- amorphous Ta35Y32Sb24Ti9 oxynitride with 34% N: an ML model of a learned potential density 6.09 g/cm³
- a-Si$_{24}$As$_{13}$Ge$_{63}$: an ML model of a learned potential density 4.56 g/cm³
- a-As$_{18}$Sb$_{31}$Ge$_{8}$S$_{31}$Se$_{12}$: an ML model of a learned potential density 4.43 g/cm³
- amorphous 67TiO$_{2}$–17MgO–16SiO$_{2}$ (mol%): an ML model of a learned potential density 3.81 g/cm³